Na2TiAl3BO9 (space group R-3m) by ML-r2SCAN => static dielectric constant 10.1
non-crystalline As30Si11Sb39S20 by ML-r²SCAN+D3 (remark: a learned potential made the glass) => formation energy -0.07 eV/atom